Estimates, from a fitted model

ML-estimated elastic constant C12 [GPa]:
Fe2.925Ca0.081Zn0.0518Mg0.0173Al1.9Si3O12 | 110
Y12Ta6Co | 44
Mg3ZrBiN2 | 67
Al0.72P0.08Co6.32W0.88 | 170
Ta0.51Li0.49 | 54
Er0.5Y0.5 | 29
In2Bi3Te5 | 23
MnY2O4 | 110
CoAlCu2 | 120
TeS | 9
NaCaF3 | 29
Zr0.99Nb0.01C0.94 [Fm-3m] | 100
NaCsBr2 [Fm-3m] | 9
MnCuS2 | 57
Tl2Cd2Fe3F15 | 42
Mg0.98Pb0.02 | 24
V0.81Cr0.19 | 130
Co3Au | 150
Ta3.76Sb0.24 | 150
EuGeSeS | 25
BaMn2N2O10 | 37
Hg2Sb7Pd3Pt2 | 76
Hf2Mn | 80
ZrIn3 | 71